Estimated by a model fitted to DFT

crystal	functional	work of separation [J/m²]
monoclinic Gd₃BiO₃(201̄)/trigonal MgBr₂(0001) junction	surrogate r2SCAN+rVV10	0.34